Estimated by a model fitted to DFT

Q: What does surrogate r2SCAN+rVV10 give for hexagonal Tb(101̄1) grown on bcc Li(100)?
A: The work of separation is 1.3 J/m².